README: all listed values are machine-learned estimates of what the stated method would give and should not be cited as calculations or measurements. Some random noise has been added.

Density functional theory with estimated DFT-r2SCAN puts the dopant segregation energy (best interface site relative to the semiconductor interior, negative if the interface is preferred) for one sulfur atom in place of a host Si atom at the Si(001) face beneath a layer of Ga (remark: an idealized interface) at about -2.5 eV.
Turning to the Pt₃Sn(111)/MgF₂(101) stack with fluorine at 0.38 monolayer coverage between the layers (remark: this method failed a lab check: a work of adhesion's change between two substrates), the estimated r2SCAN+rVV10 work of separation (relaxed, with the impurity staying on whichever surface gives the lower energy) amounts to 1.2 J m⁻².
Result for the tungsten–magnesium complex (Wᵢ–Mg_{B}) in h-BN (P6₃/mmc, No. 194), estimated DFT-HSE06 level, pairing energy for neutral pair from neutral constituents (positive if bound): about 5.1 eV.
Note on the (Hf_i + C_Si) complex in Si: complex binding energy (neutral defects, positive means attraction) with estimated DFT-HSE06 is 0.5 eV.
The value we adopt for the estimated DFT-r2SCAN bulk-to-interface segregation energy of the W_i defect placed at the NiGa-on-Ge(001) interface (remark: an idealized interface) is -3.13 eV.
Within estimated DFT-HSE06, the pairing energy (neutral defects, > 0 is attractive) for Br substituting for O paired with P substituting for Sc (BrO–PSc) in C-type scandium(III) oxide comes to 0.3 eV.
Turning to Pt(111) on O-ended PtCoO₂(0001) with chromium impurities at 4.2e14 cm⁻² between them (remark: this method has passed no lab check, and failed one on pairs that react), the estimated r2SCAN+rVV10 relaxed work of separation (impurity left on the energetically preferred surface) amounts to 2.4 J m⁻².
For a system consisting of a Sc–Re defect pair (ScGe–ReSi) in zinc-blende Si0.5Ge0.5 (F-43m, chemically ordered alloy), the estimated DFT-HSE06 complex binding energy (neutral pair from neutral constituents, isolated defects minus complex) is 2.0 eV.
The estimated DFT-r2SCAN prediction for the segregation energy (best interface site versus semiconductor bulk, negative values favour pile-up) of interstitial palladium located at the Si(001)/amorphous CaO boundary (remark: an idealized interface; a learned potential made the glass) is 0.2 eV.
If you need the segregation energy per dopant atom for phosphorus at a site normally held by Ge at an interface site in the NiGa/Ge(001) stack (remark: an idealized interface), estimated DFT-r2SCAN gives -1.8 eV.
For copper at an interstitial site bound to a dopant-vacancy complex of composition Sn3V in Si-I, the interstitial binding energy (relative to the existing neutral cluster and a distant neutral interstitial, positive if bound) at the estimated DFT-HSE06 level of theory is 1.8 eV.
For a system consisting of S on Si's site next to interstitial Ag in zinc-blende SiGe (F-43m, an ordered alloy), the estimated DFT-HSE06 binding energy Eb (neutral defects, isolated defects minus complex) is 1.3 eV.
Result for Pb(111) deposited over 5.4 nitrogen atoms per square nanometre on B-ended TaB₂(0001) (remark: not checked against measurements), estimated DFT-r2SCAN level, work of adhesion (energy per area to part the interface into relaxed surfaces, leaving the impurity where the energy is lower): 0.6 J m⁻².
